ML-DFT (r2SCAN) predicts that Zr3C (Immm, #71) has an estimated energy band gap of 0.00 eV. ML-r2SCAN+rVV10 gives a NbAs(001) (I41md)/Lu2Ti2O7(110) (Fd-3m) stack (remark: this method failed a lab check) a work of separation of 1.71 J m-2. an ML model of the study of a defect (r2SCAN+rVV10, against HSE06's band edges) gives arsenic at the vanadium position in V2O5 (P21/m, #11) (remark: further charges may be stable) an energy of formation of the defect with the Fermi energy at the gap centre, in the growth limit that favours it of 1.00 eV. ML-r2SCANh gives BeGeP2 (I-42d, #122) a formation energy of -0.36 eV per atom. ML-r2SCAN+rVV10 with HSE06 band edges predicts that monolayer GaS on Re(10-10) (remark: this method failed a lab check) has a Schottky barrier height for electrons of 0.89 eV. ML-r2SCAN, quasi-harmonic to first order gives MgRh2 (Pnma) an average linear CTE at 300 K (r2SCAN) of 10.7 10⁻⁶/K. ML-r2SCAN+rVV10 predicts that the (010) surface of Zn2SnTiN4 (Pc) has a surface energy γ of 1.76 J m-2. ML-DFT (r2SCAN) gives PtIrMn (P4mm, #99) an intrinsic resistivity at 300 K of 17.9 μΩ cm. an ML model of the study of adsorption in HSE06 (starting from r2SCAN's structures) gives the (201) facet of Al2Sr2BaSb4 (C2/m, #12) a HSE06 ΔE_ads(H) of 0.28 eV. ML-DD-r2SCANH with spin-orbit coupling predicts that Lu4Na2Si7CP2N16 (Cm, #8) has an estimated energy band gap of 4.35 eV. ML-r2SCAN with HSE06 band edges gives La on Hg's site in HgZnS2 (P-4m2) (remark: further charges may be stable) a (+/0) defect level above the top of the valence band of 1.53 eV. ML-DFT (r2SCAN) predicts that O-terminated diamond(110) with a PtBi overlayer has a specific interfacial energy of 2.07 J m-2. ML-DFT (r2SCAN) predicts that MgZrPt2Bi2 (I-42d) has an estimated energy band gap of 0.00 eV. ML-DFT (r2SCAN) gives the (121) facet of ThSiC2 (P21/c, #14) a VBM depth below vacuum of 3.71 eV. an ML model of a dielectric-dependent hybrid + spin-orbit coupling predicts that PbSn0.25Hf0.75O3/YLu0.75Ga0.25O3, (001) orientation, at the in-plane lattice constant of LaScO3 (remark: this method failed a lab check) has a conduction-band edge of YGa0.25Lu0.75O3 above that of PbHf0.75Sn0.25O3 of 2.37 eV. ML-HSE06 + spin-orbit coupling gives Ga0.6875Al0.3125As/Al0.625Ga0.375As0.875Sb0.125, (001) orientation, at the in-plane lattice constant of GaAs (remark: this method failed a lab check) a valence-band edge of Al0.3125Ga0.6875As above that of Al0.625Ga0.375As0.875Sb0.125 of -0.09 eV. ML-r2SCAN with hybrid band edges predicts that amorphous Nb0.6Y0.4O1.8N0.2 on GaN (remark: a learned potential made the glass; this method failed a lab check) has a conduction band offset (Nb0.6Y0.4O1.8N0.2 minus GaN) of 0.79 eV. ML-DFT (r2SCAN) gives Y5Co4Sn4Ge6Rh6 (C2/m) an intrinsic resistivity at 300 K of 61 μΩ cm. ML-DFT (r2SCAN) predicts that PdGa4Mn4 (P4/nmm, #129) has a formation energy of -0.25 eV per atom. ML-r2SCAN+rVV10 predicts that non-crystalline Zr0.8Ga0.12Ti0.08O1.94 (remark: a learned potential made the glass) has a Young modulus of 137 GPa. ML-DFT (r2SCAN) gives the (001) surface of GeMn2O2 (I41/amd) a VBM depth below vacuum of 4.52 eV. ML-hybrid DFT (HSE06) predicts that Ga on Ge's site in KGaGe (F-43m) (remark: further charges may be stable) has a (0/-) defect level above the top of the valence band of 0.13 eV. ML-r2SCAN+rVV10 predicts that amorphous La62Zr20C18 oxide (remark: a learned potential made the glass) has an energy of formation from the elements of -3.54 eV per atom. ML-DFT (r2SCAN) predicts that the (210) surface of AgSe4 (P4/mcc) has a WF of 5.06 eV.